Ca2Sc2SnAsAu3 (P4/mbm) by ML-r2SCAN+rVV10 → ħω_p 3.0 eV
Ga2Ru (P6/mmm) by ML-r2SCAN → ħω_p 4.7 eV
Rh6Pt2B (Fm-3m) by ML-r2SCAN → ħω_p 6.6 eV
HfZr2IrAu2In3 (Amm2) by ML-r2SCAN → ħω_p 2.5 eV
PdPtAl2 (C2/m) by ML-r2SCAN → ħω_p 6.2 eV
TiNbZn2 (P4/mmm) by ML-r2SCAN → ħω_p 4.6 eV
NbNi2Zn3 (P4/mmm) by ML-r2SCAN → ħω_p 4.9 eV
Y8Sn5Sb (I-4) by ML-r2SCAN → ħω_p 1.4 eV
CrCoAg4 (P4/mmm) by ML-r2SCAN → ħω_p 5.1 eV
YZr3Rh4 (R-3m) by ML-r2SCAN → ħω_p 4.3 eV
K2Ti6AgB3Pb3 (P63mc) by ML-r2SCAN → ħω_p 2.2 eV
CaNdNi6 (Pm) by ML-r2SCAN → ħω_p 2.7 eV
Ca3MgCu6Ga4 (P63/mmc) by ML-r2SCAN → ħω_p 4.7 eV
Sc4CO2N (I4/mmm) by ML-r2SCAN, from the Fermi surface → directionally averaged Drude plasma energy 4.4 eV
CaRhGeBi2 (I4mm) by ML-r2SCAN → ħω_p 3.9 eV
BaCa7Bi12IrPd7 (P-6m2) by ML-r2SCAN+rVV10 → ħω_p 2.9 eV
Ta3V5N10 (R-3) by ML-r2SCAN → ħω_p 1.4 eV
Ra2TaSe4 (I4/mmm) by ML-r2SCAN+rVV10 → ħω_p 2.4 eV
Nb2W3Mo2 (C2/m) by ML-r2SCAN → ħω_p 6.7 eV
Sr2AuGe3 (P6/mmm) by ML-r2SCAN → ħω_p 2.4 eV
Ca3Sc7Pt4 (C2/m) by ML-r2SCAN → ħω_p 1.8 eV
SrPt6Au6 (Immm) by ML-r2SCAN → ħω_p 4.2 eV
SNbRu2 (P4/mmm) by ML-r2SCAN → ħω_p 5.5 eV
Y3Cu4Si4 (Immm) by ML-r2SCAN+rVV10 → ħω_p 3.3 eV